formula & functional & remark & Young's modulus [GPa] \\
\hline
amorphous Ge32S18Te26Se24 & ML-r²SCAN+rVV10 & a learned potential made the glass & 19.0 \\
a-Si–Te–S (36 at.% Si, 29 at.% Te and 35 at.% S) & ML-r²SCAN+rVV10 & a learned potential made the glass & 15.9 \\
W–B metallic glass (87 at.% W and 13 at.% B) & ML-DFT (r2SCAN) & a learned potential made the glass; the modulus is about 15% above a fully relaxed glass's & 245 \\
Ni–Mg–W–B metallic glass (30 at.% Ni, 24 at.% Mg, 15 at.% W and 31 at.% B) & ML-DFT (r2SCAN) & a learned potential made the glass; the modulus is about 15% above a fully relaxed glass's & 136 \\
a-In–Te–Se–S (48 at.% In, 24 at.% Te, 23 at.% Se and 5 at.% S) & ML-r²SCAN+rVV10 & a learned potential made the glass & 34.1 \\
a-SiTaON (30.9 at.% Si, 6.3 at.% Ta, 33.3 at.% O and 29.5 at.% N) & ML-r²SCAN+rVV10 & a learned potential made the glass & 143 \\
a-Ge–Si–Te (13 at.% Ge, 10 at.% Si and 77 at.% Te) & ML-r²SCAN+rVV10 & a learned potential made the glass & 18.7 \\
amorphous tantalum strontium oxide (Sr/(Ta+Sr) = 0.35) & ML-r²SCAN+rVV10 & a learned potential made the glass & 72 \\
amorphous niobium magnesium hafnium oxide (Mg/(Nb+Mg+Hf) = 0.35, Hf/(Nb+Mg+Hf) = 0.27) & ML-r²SCAN+rVV10 & a learned potential made the glass & 111 \\
amorphous Ge37B35Ti21Fe7 oxide & ML-r²SCAN+rVV10 & a learned potential made the glass & 49.1 \\
amorphous Ti92Si8 oxide & ML-r²SCAN+rVV10 & a learned potential made the glass & 117 \\
amorphous zinc indium gallium titanium oxide (In/(Zn+In+Ga+Ti) = 0.4, Ga/(Zn+In+Ga+Ti) = 0.07, Ti/(Zn+In+Ga+Ti) = 0.04) & ML-r²SCAN+rVV10 & a learned potential made the glass & 101 \\
a-Si₀.₈₁₇N₀.₁₈₃:H (7 at.% H, mass density 2.318 g cm⁻³) & ML-r²SCAN+rVV10 & a learned potential made the glass & 118 \\
a-AlSiScON (31.6 at.% Al, 9.8 at.% Si, 1.3 at.% Sc, 33.8 at.% O and 23.5 at.% N) & ML-r²SCAN+rVV10 & a learned potential made the glass & 183 \\
amorphous silicon magnesium boron titanium oxide (Mg/(Si+Mg+B+Ti) = 0.24, B/(Si+Mg+B+Ti) = 0.16, Ti/(Si+Mg+B+Ti) = 0.16) & ML-r²SCAN+rVV10 & a learned potential made the glass & 76 \\
amorphous lanthanum tantalum titanium oxide (Ta/(La+Ta+Ti) = 0.45, Ti/(La+Ta+Ti) = 0.09) & ML-r²SCAN+rVV10 & a learned potential made the glass & 87 \\